Estimated by a model fitted to DFT

When one C atom in place of a host P atom paired with Ca substituting for In at nearest-neighbour distance in zinc-blende InP is calculated with surrogate HSE06 (remark: shallow levels aren't counted), the transition level below conduction band (+2/+1) is 1.34 eV.